{"formula": "cubic Ag5Rb3F11", "sg": "Pm-3m, #221", "xc": "ML-r2SCAN meta-GGA", "interband contribution to ε2 at 1.25 eV": 1.12}
{"formula": "orthorhombic Rh2PrB2", "sg": "Fddd, #70", "xc": "ML-r2SCAN meta-GGA", "specific heat cv at 298 K [J/g·K]": 0.285}